Machine-learning estimates, not calculations

ML-estimated r2SCAN+rVV10 gives a P63/mmc TaS2(0001)/Fm-3m Pt(111) junction a work of separation of 1.6 J/m². ML-estimated r2SCAN+rVV10 predicts that the Ti(0001)–anti-CdI2-structured Ta2C(01−12) interface (remark: this method has passed no lab check, and failed one on pairs that react) has a work of separation of 4.4 J/m². ML-estimated r2SCAN+rVV10 gives the Ag(001)–scheelite-structured LiYF4(112) interface (remark: this method failed a lab check: a work of adhesion's change between two substrates) a work of separation of 0.4 J/m². ML-estimated r2SCAN+rVV10 predicts that a P63/mmc Zr2InN(0001)/P63/mmc WSe2(0001) junction (remark: this method failed a lab check: work of separation) has a work of separation of 1.8 J/m². ML-estimated r2SCAN+rVV10 predicts that an I4/mmm In(110)/P-6m2 WC(10-10) junction has a work of separation of 1.9 J/m². ML-estimated r2SCAN+rVV10 predicts that I4/mmm OsAl2(001) on P4/nmm TmOI(001) has a work of separation of 0.5 J/m². ML-estimated r2SCAN+rVV10 gives P-3m1 HfTe2(0001) on P42/nmc Nb4O5(201) a work of separation of 0.7 J/m². ML-estimated r2SCAN+rVV10 predicts that a Cmcm ZrSi(001)/P-3m1 MgBe2N2(0001) junction (remark: this method failed a lab check: work of separation) has a work of separation of 1 J/m². ML-estimated r2SCAN+rVV10 predicts that P42/mnm RuO2(110) on I41/amd Mo2N(001) has a work of separation of 3.1 J/m². ML-estimated r2SCAN+rVV10 gives a Cmcm Hf3AlN(021)/I4/mmm Na2HgO2(001) junction (remark: this method failed a lab check: work of separation) a work of separation of 2.5 J/m². ML-estimated r2SCAN+rVV10 gives a R-3m Ca2PI(0001)/I4/mcm BaTe2(100) junction a work of separation of 0.5 J/m². ML-estimated r2SCAN+rVV10 gives F-43m BP(100) on P42/mnm MgF2(100) a work of separation of 0.5 J/m². ML-estimated r2SCAN+rVV10 gives a Cmcm TiSi2(010)/Fm-3m Cu(110) junction a work of separation of 3.6 J/m². ML-estimated r2SCAN+rVV10 gives an I41/a CaZnF4(001)/Pnma NaMgF3(010) junction a work of separation of 1.3 J/m². ML-estimated r2SCAN+rVV10 gives a P63/mmc Sr(10-10)/Fm-3m Co(110) junction a work of separation of 2.4 J/m². ML-estimated r2SCAN+rVV10 predicts that a Fm-3m PtIn2(111)/Cmcm ZrSi(010) junction has a work of separation of 1.6 J/m². ML-estimated r2SCAN+rVV10 predicts that a Pm-3m SrMg(100)/P213 PdGa(110) junction has a work of separation of 2.7 J/m². ML-estimated r2SCAN+rVV10 predicts that a Pm-3n Mo3Ge(100)/Pm-3m Sr3SnO(100) junction has a work of separation of 2.4 J/m². ML-estimated r2SCAN+rVV10 predicts that a Fm-3m Ag(111)/R-3m Al4C3(0001) junction (remark: this method failed a lab check: work of separation) has a work of separation of 1.1 J/m². ML-estimated r2SCAN+rVV10 gives Ni(001) on La2SiO5(−101) (X1 oxyorthosilicate structure) (remark: this method failed a lab check: a work of adhesion's change between two substrates) a work of separation of 1.5 J/m². ML-estimated r2SCAN+rVV10 gives P6/mmm HfB2(11-20) on P63/mmc C(0001) a work of separation of 0.6 J/m². ML-estimated r2SCAN+rVV10 gives a Fm-3m Th(100)/Pnma SrRuO3(010) junction a work of separation of 5.6 J/m². ML-estimated r2SCAN+rVV10 gives an I41md NbP(103)/Pnma Ca2Si(001) junction (remark: this method failed a lab check: work of separation) a work of separation of 2 J/m². ML-estimated r2SCAN+rVV10 predicts that Pm-3n Nb3Sn(100) on P6/mmm NdGa2(0001) has a work of separation of 3.1 J/m². ML-estimated r2SCAN+rVV10 predicts that Fd-3m YPt2(111) on P-3m1 SrZn2As2(0001) (remark: this method failed a lab check: work of separation) has a work of separation of 1.9 J/m². ML-estimated r2SCAN+rVV10 gives a Ccce AuSn4(010)/P63/mmc Re(10-10) junction a work of separation of 2.6 J/m². ML-estimated r2SCAN+rVV10 gives a P31c Si3N4(10-10)/Ia-3 La2O3(110) junction a work of separation of 2.6 J/m². ML-estimated r2SCAN+rVV10 gives a Fm-3m Co2FeAl(100)/I-4m2 KGa3(112) junction (remark: this method failed a lab check: work of separation) a work of separation of 2.9 J/m². ML-estimated r2SCAN+rVV10 predicts that the CuPd(110)–calcium hexaboride-structured YB6(111) interface (remark: this method has passed no lab check, and failed one on pairs that react) has a work of separation of 2.6 J/m². ML-estimated r2SCAN+rVV10 gives a R-3m PtCoO2(11-20)/I4/mmm Mn2Au(110) junction a work of separation of 2.8 J/m². ML-estimated r2SCAN+rVV10 gives an I41/amd YSi2(001)/F-43m GaSb(100) junction (remark: this method failed a lab check: work of separation) a work of separation of 1.3 J/m². ML-estimated r2SCAN+rVV10 gives Cmcm SrSn(001) on P43212 Y2Ge2O7(001) (remark: this method failed a lab check: work of separation) a work of separation of 0.8 J/m².